Crystal	Symmetry	System	Functional	Remark	Result
yttrium tantalum oxide YTaO4	C2/c	interstitial Cu atom	an ML model of the study of a defect (r2SCAN, against HSE06's band edges)	further charges may be stable	formation energy of the defect with the Fermi level at mid-gap, under growth conditions that favour it 2.3 eV
Ru3Pd intermetallic	Immm	(10-1) facet	ML-r²SCAN	-	surface energy 2.5 J m⁻²
barium tantalum vanadium oxide Ba2TaVO6	I4/mmm	(301) facet	ML-r2SCAN+U	-	ionization energy 3.7 eV
Zn2MgTe3	Pnma	neutral Te vacancy, Te-rich	ML-r2SCAN+rVV10	-	formation enthalpy 3.3 eV